{"compound": "Zn2Al6CaO12", "space_group": "Fd-3m", "method": "ML-r2SCAN, quasi-harmonic to first order", "mean linear thermal expansion at 300 K by r2SCAN [10⁻⁶/K]": 6.5}
{"compound": "Pt2W", "space_group": "I4/mmm", "method": "ML-r2SCAN, quasi-harmonic to first order", "mean linear thermal expansion at 300 K by r2SCAN [10⁻⁶/K]": 7.6}
{"compound": "Cu3RuS8", "space_group": "P2/m", "method": "ML-r2SCAN+rVV10, quasi-harmonic to first order", "mean linear thermal expansion at 300 K by r2SCAN [10⁻⁶/K]": 11.6}
{"compound": "Sr2HgGe2OS6", "space_group": "P-421m", "method": "ML-r²SCAN", "mean linear thermal expansion at 300 K [ppm/K]": 12.1}
{"compound": "Ti6HfN3", "space_group": "Ama2", "method": "ML-r²SCAN", "mean linear thermal expansion at 300 K [ppm/K]": 6.3}
{"compound": "In5Mn2Ge3Sb5", "space_group": "R3", "method": "ML-r2SCAN, quasi-harmonic to first order", "mean linear thermal expansion at 300 K by r2SCAN [10⁻⁶/K]": 9.8}
{"compound": "LiNbO3-type magnesium metastannate", "method": "ML-r2SCAN, quasi-harmonic to first order", "mean linear thermal expansion at 300 K by r2SCAN [10⁻⁶/K]": 6.7}
{"compound": "Mg4IrPdGe2", "space_group": "P-6m2", "method": "ML-r²SCAN", "mean linear thermal expansion at 300 K [ppm/K]": 12.7}
{"compound": "antiperovskite lithium oxide chloride", "method": "ML-r2SCAN, quasi-harmonic to first order", "mean linear thermal expansion at 300 K by r2SCAN [10⁻⁶/K]": 29.1}
{"compound": "In2Dy2Sr2O9", "space_group": "Amm2", "method": "ML-r2SCAN, quasi-harmonic to first order", "mean linear thermal expansion at 300 K by r2SCAN [10⁻⁶/K]": 8.6}
{"compound": "Sc3Y21Gd8O48", "space_group": "P21", "method": "ML-r²SCAN", "mean linear thermal expansion at 300 K [ppm/K]": 6.4}
{"compound": "KAg2TaS4", "space_group": "R-3m", "method": "ML-r2SCAN, quasi-harmonic to first order", "mean linear thermal expansion at 300 K by r2SCAN [10⁻⁶/K]": 22.9}